# Properties predicted by machine learning for materials that may not exist

We ran ML-DFT-r2SCAN on RhNiCa2O6 (#87) (remark: without LO-TO splitting) and found that its top optical phonon is 692 cm⁻¹. When Ag2SeO3 (#14) is calculated with ML-DFT-r2SCAN (remark: without LO-TO splitting), the top optical phonon is 744 cm⁻¹. We ran ML-DFT-r2SCAN on NaCuCdSiSe4 (I-4) (remark: without LO-TO splitting) and found that its top optical phonon is 411 cm⁻¹. When Cu2Al2Bi3S (C2) is calculated with ML-DFT-r2SCAN (remark: without LO-TO splitting), the top optical phonon is 377 cm⁻¹. We ran ML-DFT-r2SCAN on TaO5P (#85) (remark: without LO-TO splitting) and found that its top optical phonon is 1149 cm⁻¹. When AlCuCOCl4 (#111) is calculated with ML-DFT-HSE06 (remark: without LO-TO splitting), the top optical phonon is 2065 cm⁻¹. We ran ML-r2SCAN+U on SnGe4O9 (#5) (remark: without LO-TO splitting) and found that its top optical phonon is 936 cm⁻¹. We ran ML-DFT-r2SCAN on NdLi2K5F10 (#62) (remark: without LO-TO splitting) and found that its top optical phonon is 538 cm⁻¹. We ran ML-r2SCAN+rVV10 on BiGa (#129) (remark: without LO-TO splitting) and found that its top optical phonon is 178 cm⁻¹. We ran ML-DFT-r2SCAN on SnSeSO6 (P21/c) (remark: without LO-TO splitting) and found that its top optical phonon is 1190 cm⁻¹. We ran ML-r2SCAN+U on ZrW3O8 (P3m1) (remark: without LO-TO splitting) and found that its top optical phonon is 823 cm⁻¹. When CdNa2I3Br (#166) is calculated with ML-r2SCAN+rVV10 (remark: without LO-TO splitting), the top optical phonon is 183 cm⁻¹. When AuF (I41/amd) is calculated with ML-DFT-r2SCAN (remark: without LO-TO splitting), the top optical phonon is 440 cm⁻¹. When Y9Ag3Ge3Se7S14 (Fdd2) is calculated with ML-DFT-r2SCAN (remark: without LO-TO splitting), the top optical phonon is 385 cm⁻¹. When Mn6Fe8SiO6 (Immm) is calculated with ML-r2SCAN+U (remark: without LO-TO splitting), the top optical phonon is 588 cm⁻¹. When TlVF4·2H2O (#15) is calculated with ML-r2SCAN+U (remark: without LO-TO splitting), the top optical phonon is 3561 cm⁻¹. We ran ML-r2SCANh on BiAgP2O7 (#14) (remark: without LO-TO splitting) and found that its top optical phonon is 1216 cm⁻¹. We ran ML-r2SCAN+rVV10 on LiBr·2H2O (P-1) (remark: without LO-TO splitting) and found that its top optical phonon is 3775 cm⁻¹. When HfSiNiAsO (#15) is calculated with ML-DFT-r2SCAN (remark: without LO-TO splitting), the top optical phonon is 590 cm⁻¹. When SnGa6O10F2 (#8) is calculated with ML-DFT-r2SCAN (remark: without LO-TO splitting), the top optical phonon is 811 cm⁻¹. We ran ML-DFT-r2SCAN on Ac4Si2O7S3 (#141) (remark: without LO-TO splitting) and found that its top optical phonon is 991 cm⁻¹. We ran ML-r2SCAN+U on V7Sb3O24 (#1) (remark: without LO-TO splitting) and found that its top optical phonon is 1026 cm⁻¹. We ran ML-r2SCAN+rVV10 on Ge2TeS6 (#146) (remark: without LO-TO splitting) and found that its top optical phonon is 404 cm⁻¹. When VSbO5 (#12) is calculated with ML-DFT-r2SCAN (remark: without LO-TO splitting), the top optical phonon is 988 cm⁻¹.